# Surrogate-model predictions for possibly hypothetical materials

trigonal Zr3SnO8 (P3m1, #156) by ML-DFT-HSE06 => predicted direct band gap 5.16 eV
Ag2FeV(PO4)2(OH)2 (P-1) by ML-r²SCAN+U => predicted direct band gap 1.19 eV
LiCu3Fe2O6 (C2/m) by ML-DFT-HSE06 => predicted direct band gap 1.71 eV
trigonal TcTlSrO6 (P-31c, #163) by ML-DFT-HSE06 => predicted direct band gap 2.45 eV
monoclinic SnAg3F7 (Cm, #8) by ML-GW (G0W0@r²SCAN) => predicted direct band gap 3.60 eV
Cs2RbTlCl6 (C2/m) by ML-DFT-HSE06 => predicted direct band gap 4.00 eV
trigonal Sn2CaS3 (P-3m1, #164) by ML-DFT-HSE06 => predicted direct band gap 0.86 eV
Mg4GeTe2 (I-42d) by ML-DFT-r2SCAN => predicted direct band gap 1.65 eV